Please note that all values here are machine-learned estimates of the indicated method's results, not actual calculations or measurements. Some random noise has been added.

The binding energy (positive if they attract) (between neutral defects) for Au_Ge-Zr_Si in zincblende Si₀.₅Ge₀.₅ (an ordered alloy), according to ML-hybrid DFT (HSE06), is 1.2 eV.
With exchange and correlation described by ML-hybrid DFT (HSE06), the pair binding energy (> 0 is attractive) for neutral defects for the complex formed by a substitutional iron impurity at the germanium site and a carbon interstitial (Fe_Ge–C_i) in zinc-blende SiGe (ordered alloy phase) is about 2.1 eV.
Evaluating the complex binding energy for neutral defects (isolated defects minus complex) for Pd(Si)-Zn(i) in zinc-blende SiGe (an ordered alloy) with ML-hybrid DFT (HSE06) gives 2.24 eV.
For interstitial Pd next to interstitial W in diamond cubic Si (Fd-3m), the pairing energy for neutral defects (positive if bound) expected from ML-hybrid DFT (HSE06) is 1.37 eV.
Based on ML-hybrid DFT (HSE06), the pair binding energy (neutral defects, positive = bound) for interstitial oxygen complexed with iron on the germanium site (O_{i}–Fe_{Ge}) in zinc-blende SiGe (No. 216, an ordered alloy) is estimated at 0.44 eV.
In the case of the S interstitial added to the vacancy-dopant cluster AsV in diamond cubic Si (Fd-3m), the sequential binding energy (energy with which the preformed neutral cluster holds one further neutral interstitial) from ML-hybrid DFT (HSE06) is 4.62 eV.
Q: What is the ML-hybrid DFT (HSE06) E_bind for neutral pair from neutral constituents (positive means attraction) for In on the Ge site paired with vanadium in an interstitial position in zinc-blende Si0.5Ge0.5 (chemically ordered alloy)? A: 1.8 eV.
Here the total cluster binding energy for a single SeBe2V defect in diamond-cubic Ge (Fd-3m) (remark: all defects neutral) is given by ML-hybrid DFT (HSE06) as 4.03 eV.
For a dopant-vacancy complex of composition Zn2SV in germanium (remark: all defects neutral), the ML-hybrid DFT (HSE06) overall binding energy is 4.2 eV.
Entry for a nearest-neighbor Cu_Si–Ni_i pair in diamond cubic Si (Fd-3m, no. 227): ML-hybrid DFT (HSE06) E_bind (positive if bound) for neutral pair from neutral constituents = 1.58 eV.
Turning to a hafnium–fluorine defect pair (Hf(Ge)–F(i)) in zinc blende Si0.5Ge0.5 (ordered alloy structure), the ML-hybrid DFT (HSE06) E_bind (neutral defects, isolated defects minus complex) amounts to 1.6 eV.
The ML-hybrid DFT (HSE06) data give the binding energy of the added interstitial for interstitial O bound to a monovacancy with three N substituted in its first shell in Si-I (remark: all defects neutral) as 0.8 eV.
This section concerns a vacant site bordered by two N and two Al in substitutional positions in diamond-cubic Ge (Fd3̄m, no. 227), whose total neutral-cluster binding energy in ML-hybrid DFT (HSE06) is 4.15 eV.
